Approximate values from a learned model for materials that may not exist (not first-principles results).

* Nb2MnV9 (space group P4/mmm): ML-DFT (r2SCAN) crystal binding energy relative to isolated atoms 4.84 eV per atom
* Nb2Sr4O9 (space group No. 165): ML-DFT (r2SCAN) crystal binding energy relative to isolated atoms 6.17 eV per atom
* MnCuSe2 (space group No. 115): ML-DFT (r2SCAN) crystal binding energy relative to isolated atoms 3.61 eV per atom
* IrCo2Al9Ca3Ba8 (space group No. 83): ML-r²SCAN+rVV10 crystal binding energy relative to isolated atoms 3.52 eV per atom
* MnTi2Si3 (space group No. 194): ML-DFT (r2SCAN) crystal binding energy relative to isolated atoms 4.98 eV per atom
* cubic Ca3PCl3: ML-r²SCAN+rVV10 crystal binding energy relative to isolated atoms 4.37 eV per atom
* In3V10Al2Nb5O40 (space group No. 1): ML-DFT (r2SCAN) crystal binding energy relative to isolated atoms 6.09 eV per atom
* ZnPt3La2 (space group No. 69): ML-DFT (r2SCAN) crystal binding energy relative to isolated atoms 5.48 eV per atom
* Al6Mg2SrC6 (space group No. 162): ML-DFT (r2SCAN) crystal binding energy relative to isolated atoms 4.95 eV per atom
* TaCa2O5 (space group No. 2): ML-DFT (r2SCAN) crystal binding energy relative to isolated atoms 6.37 eV per atom
* AlAg2SbTe4 (space group No. 121): ML-r²SCAN+rVV10 crystal binding energy relative to isolated atoms 3.00 eV per atom
* CrAl3F16 (space group No. 164): ML-DFT (r2SCAN) crystal binding energy relative to isolated atoms 4.40 eV per atom